Estimated by a model fitted to DFT

We ran ML-predicted HSE06 on substitutional Ni on the In site immediately neighbouring the Zr_In substitutional defect in zinc-blende InP [F-43m] (remark: shallow levels aren't counted) and found that its (+1/0) level measured from the valence band maximum is 0.06 eV.